Surrogate-model predictions for known or invented materials.

Task: estimate the ML-HSE result for ordered In0.5Ga0.5As6S6 [Cc, No. 9].
Answer: predicted band gap 2.2 eV

Q: What does ML-HSE give for zinc indium zirconium nitride (ZnIn2ZrN4) [Pmn2_1, No. 31]?
A: The predicted band gap is 2.3 eV.

Task: estimate the ML-HSEsol result for InGeSiAs [I212121].
Answer: predicted band gap 0.9 eV

Task: estimate the ML-HSE result for TaSbO4 [Pnna, No. 52].
Answer: predicted band gap 4.2 eV

Q: What does ML-HSE give for cesium manganese nickel selenide (Cs2MnNi4Se7) [P-1, No. 2]?
A: The predicted band gap is 0.7 eV.

Q: What does ML-HSE give for PdTeI2 [P2_1/m, No. 11]?
A: The predicted band gap is 0.7 eV.

Q: What does ML-HSE give for MgAlCdSbO6 [P-1, No. 2]?
A: The predicted band gap is 4.0 eV.

Task: estimate the ML-HSE result for NiSbO4 [C2/m, No. 12].
Answer: predicted band gap 2.0 eV